Values estimated by a neural network for possibly hypothetical materials (not first-principles results)

ML-HSE06 + spin-orbit coupling gives the Ge/Ge<sub>0.1875</sub>Si<sub>0.8125</sub> heterojunction on Si<sub>0.03125</sub>Ge<sub>0.96875</sub>(110) (remark: this method failed a lab check) a CBM of the second layer relative to the first layer of -0.34 eV.
ML-HSE06 + spin-orbit coupling predicts that In0.5Al0.5As/Al0.5Ga0.5As0.3125Sb0.6875 on In0.375Al0.3125Ga0.3125As(001) (remark: this method failed a lab check) has a CBM of the second layer relative to the first layer of 0.42 eV.